Surrogate-model predictions

| compound | theory | remark | work of separation [J/m²] |
|---|---|---|---|
| V₂GaC (0001)/SrCO₃ (100) | estimated r²SCAN+rVV10 | this method failed a lab check: work of separation | 1.53 |
| P-6m2 TaN(10-10) on Immm Rb2PtS2(011) | estimated r²SCAN+rVV10 | this method failed a lab check: work of separation | 0.55 |
| NbIr (100)/Sm (0001) | estimated r²SCAN+rVV10 | - | 4.08 |
| Re(0001) on PtCoO2(01−12) (delafossite structure) | estimated r²SCAN+rVV10 | this method has passed no lab check, and failed one on pairs that react | 3.13 |
| Fm-3m Ac(111) on Fddd TiSi2(001) | estimated r²SCAN+rVV10 | - | 2.28 |
| Pd₃Sn (100)/CoGa₃ (001) | estimated r²SCAN+rVV10 | - | 4 |
| Pnna BiNbO4(100) on R-3c CaCO3(10-11) | estimated r²SCAN+rVV10 | - | 0.88 |
| LaSe (100)/Ni₃Sn₄ (100) | estimated r²SCAN+rVV10 | - | 1.9 |
| Fd-3m YIr2(110) on Pm-3m MgAg(110) | estimated r²SCAN+rVV10 | - | 3.01 |
| Th (100)/MgV₂O₆ (10-1) | estimated r²SCAN+rVV10 | this method failed a lab check: work of separation | 3.63 |
| R-3m YOF(01-12) on Fd-3m Si(111) | estimated r²SCAN+rVV10 | - | 1.6 |
| Mg (10-10)/Pt (111) | estimated r²SCAN+rVV10 | - | 3.74 |
| W₂C (101)/LuPO₄ (100) | estimated r²SCAN+rVV10 | this method failed a lab check: work of separation | 1.5 |
| Zr₂InN (0001)/Al (111) | estimated r²SCAN+rVV10 | - | 3.47 |
| Pnma SrCaGe(001) on R-3 Y6WO12(10-11) | estimated r²SCAN+rVV10 | - | 1.45 |
| LaN (100)/CuScO₂ (11-20) | estimated r²SCAN+rVV10 | - | 1.09 |
| Sm₂O₂S (0001)/BaZnO₂ (0001) | estimated r²SCAN+rVV10 | - | 1.07 |
| Cd (0001) deposited on BeAl₂O₄ (100) | estimated r²SCAN+rVV10 | this method failed a lab check: a work of adhesion's change between two substrates | 1.07 |
| Ag (111)/TlInTe₂ (100) | estimated r²SCAN+rVV10 | this method failed a lab check: work of separation | 0.65 |
| Mo (100)/XeF₃ (11-1) | estimated r²SCAN+rVV10 | this method failed a lab check: work of separation | 6.25 |
| NdAlO₃ (11-20)/ScNiBi (110) | estimated r²SCAN+rVV10 | - | 1.35 |
| NdPt₂ (110)/cubic LaAlO₃ (110) | estimated r²SCAN+rVV10 | this method failed a lab check: work of separation | 1.74 |
| monoclinic MoO₂ (10-1)/Hf₃Ge₂ (110) | estimated r²SCAN+rVV10 | - | 3.86 |
| Fm-3m Rb2PtCl6(111) on R-3m RbSmO2(0001) | estimated r²SCAN+rVV10 | - | 0.52 |